Estimates for ideal, clean interfaces

crystal	method	remark	work of separation [J m-2]
cubic CuI (110) on a hexagonal K3Bi (0001) substrate	ML-r²SCAN+rVV10	-	0.39
Pm-3m TiRu(100) on Pbcn Mo2C(101)	ML-r²SCAN+rVV10	-	5.45
tetragonal Mo2B (211) on a cubic NaBr (100) substrate	ML-r²SCAN+rVV10	this method failed a lab check: work of separation	0.67
cubic NbN (100) on a cubic LiZn (111) substrate	ML-r²SCAN+rVV10	-	1.46